Learned estimates of DFT results for materials that may not exist (not first-principles results)

[ML-DFT (r2SCAN)] AlZr₂Ir₂ (C2/m): ħω_p = 3.27 eV
[ML-r2SCAN+rVV10] Sn(100) contact to ML PtTe₂: Wad (unrelaxed) = 0.53 J m⁻²
[ML-DFT (r2SCAN)] EuBiW₂O₉ (Pnma): formation energy from the elements = -2.36 eV atom⁻¹
[ML-r2SCAN with hybrid band edges] interface between amorphous Al₀.₉Nb₀.₁O₁.₁₆N₀.₂₉ and 4H-SiC (remark: a learned potential made the glass; this method failed a lab check): CBM of the insulator relative to the semiconductor = 0.42 eV